Machine-learning estimates, not calculations

α-quartz SiO2, C occupying one O site and Re substituting for Si side by side by ML-predicted HSE06 → binding energy for C_O(0) + Re_Si(0) → C_O–Re_Si(0) 3.24 eV